- Mg-Pd-W compound MgPdW6 in P4/mmm, no. 123: ML-r²SCAN Poisson's ratio 0.295
- BaY6N8 in Imm2: ML-r²SCAN Poisson's ratio 0.273
- Ca3Rh4Ga4 in I-43m: ML-r²SCAN Poisson's ratio 0.336
- strontium magnesium vanadium silicide (SrMgV2Si5) in P-6, no. 174: ML-r²SCAN Poisson's ratio 0.218
- barium lanthanum oxide (BaLa2O4) in Cmcm, no. 63: ML-r²SCAN Poisson's ratio 0.334
- BaO8P2Pt in C2/m, no. 12: ML-r2SCAN+U Poisson's ratio 0.267
- LiYIn2Te4 in P2/m: ML-r2SCAN+rVV10 Poisson's ratio 0.263
- Pt-Ga compound Pt2Ga9 in Pc, no. 7: ML-r²SCAN Poisson's ratio 0.290
- Cd15O12S2Te4 in P3m1, no. 156: ML-r2SCAN+rVV10 Poisson's ratio 0.398
- BiCo(PO4)2 in P-3: ML-r²SCAN Poisson's ratio 0.154
- Y-Hg-Zn-Al compound Y4HgZn2Al in R-3m, no. 166: ML-r²SCAN Poisson's ratio 0.261
- Ag2CdGeSeTe3 in Cm, no. 8: ML-r2SCAN+rVV10 Poisson's ratio 0.366
- C27H20Br2O3 in P1: ML-r2SCAN+rVV10 Poisson's ratio 0.320
- Sn-Bi compound SnBi3 in R-3m, no. 166: ML-r2SCAN+rVV10 Poisson's ratio 0.343
- Sc-Ga-Cu compound Sc2Ga2Cu in P4/mbm, no. 127: ML-r²SCAN Poisson's ratio 0.256
- Ca-Mg-Al compound Ca2Mg3Al in P6_3/mmc, no. 194: ML-r²SCAN Poisson's ratio 0.215
- manganese zirconium bismuth arsenide (MnZr3Bi2As2) in P3m1, no. 156: ML-r²SCAN Poisson's ratio 0.276
- C9H11IAs4 in P-1, no. 2: ML-r2SCAN+rVV10 Poisson's ratio 0.294
- YNiZn in C2/m: ML-r²SCAN Poisson's ratio 0.341
- La10P6Se3 in Ama2, no. 40: ML-r2SCAN+rVV10 Poisson's ratio 0.265
- MnO6Sr2Te in C2/m, no. 12: ML-r²SCAN Poisson's ratio 0.340
- magnesium scandium tantalum oxide (MgScTaO5) in C2/c, no. 15: ML-r²SCAN Poisson's ratio 0.319
- Th-Ag-Al-Sn compound Th2AgAl3Sn4 in P-4m2, no. 115: ML-r²SCAN Poisson's ratio 0.381
- Th-Pt-Au compound ThPt4Au in F-43m, no. 216: ML-r²SCAN Poisson's ratio 0.338
- Sc-Zn-In-Rh compound Sc5Zn7In6Rh4 in Amm2, no. 38: ML-r²SCAN Poisson's ratio 0.325
- trigonal Cr2K3NaO8: ML-r²SCAN Poisson's ratio 0.262
- Sc3PN5 in I4/mcm: ML-r²SCAN Poisson's ratio 0.294
- Ti-Mn-Bi compound Ti6MnBi in Amm2, no. 38: ML-r²SCAN Poisson's ratio 0.312
- strontium bismuth gold sulfide (Sr2Bi12AuS3) in Imma, no. 74: ML-r²SCAN Poisson's ratio 0.367
- Ga12H28N6NiO2 in P-1, no. 2: ML-r2SCAN+rVV10 Poisson's ratio 0.286
- Ca7Ge2HfMg2Pd4Zn8 in P1, no. 1: ML-r²SCAN Poisson's ratio 0.301
- La9SbSeTaTe6 in P2/m, no. 10: ML-r2SCAN+rVV10 Poisson's ratio 0.280